Machine-learning estimates, not calculations

wurtzite BeO, P at a site normally held by O in the first coordination shell of the Se_O substitutional defect; ML-estimated HSE06; binding energy (positive if they attract) (P_O(+1) + Se_O(0) → P_O–Se_O(+1)): 1.22 eV
crystalline InGaZnO4, with Ga and Zn ordered in rows, one O atom in an interstitial position paired with substitutional Ge on the In site at nearest-neighbour distance; estimated HSE06; stabilization energy of the pair in Ge_In(+1) + O_i(0) → Ge_In–O_i(+1): 0.18 eV
sinoite (Si2N2O), F_N substitutional defect and one As atom in place of a host Si atom side by side; ML-predicted HSE06 (remark: shallow levels aren't counted); (+3/+1) level measured from the valence band maximum: 0.96 eV
α-Al2O3, Mn at an Al site paired with a Cr atom at an interstitial site; ML-HSE06 (remark: shallow levels aren't counted); ε(+3/+2) referenced to the valence band edge: 1.23 eV
cubic Y2O3, B on Y's site next to N on O's site; ML-predicted HSE06; binding energy (positive if they attract) (Fermi level at the conduction band's bottom): 0.24 eV
LiTaO3 in R3c, interstitial Pd atom [+2], rhombohedral; ML-predicted r2SCAN; migration enthalpy: 1.82 eV
cubic GaP, Hf in place of one Ga atom beside Ge substituting for Ga; ML-estimated HSE06; binding energy (positive if they attract) (between neutral defects): -0.22 eV
bulk 2H-WS2, substitutional Ga on the W site paired with substitutional Y on the W site at nearest-neighbour distance; surrogate HSE06; binding energy (positive if they attract) (Ga_W(-1) + Y_W(-1) → Ga_W–Y_W(-2)): 0.11 eV
α-quartz SiO2, vacancy left by a missing Si atom with Sn substituting for Si as its nearest neighbour; estimated HSE06 (remark: shallow levels aren't counted); depth of the 0/-1 level below the CBM: 4.59 eV
diamond cubic Si, Cr atom at an interstitial site beside an As atom occupying a Si site; ML-estimated HSE06; binding energy (positive if they attract) (As_Si(+1) + Cr_i(0) + e⁻ → As_Si–Cr_i(0)): 0.16 eV
4H-SiC, nearest-neighbour configuration of interstitial N and Be on the Si sublattice; ML-estimated HSE06 (remark: shallow levels aren't counted); +1/0 charge-state transition energy above the VBM: 0.78 eV
monoclinic HfO2 in P21/c, Sc_Hf-Si_Hf pair; surrogate HSE06; binding energy (Fermi level at the host's own trapped hole's level): 0.48 eV